ML-r2SCAN meta-GGA gives a neutral N monovacancy (VN) in LuTiN2 (R-3m, rhombohedral) (nitrogen chemical potential at its upper limit) a formation enthalpy of 3.83 eV.
ML-r2SCAN+rVV10 predicts that a neutral O monovacancy (VO) in YScAl2O6 (P-3m1, trigonal) (oxygen chemical potential at its upper limit) has a formation enthalpy of 6.79 eV.